Estimates from a network trained on simulations for possibly hypothetical materials (not calculations):

Br9 Fr3 Lu2 in R-3c, temperature: 300 K by ML-r2SCAN+rVV10 => percentage of lattice thermal conductivity from wave-like tunnelling 28.9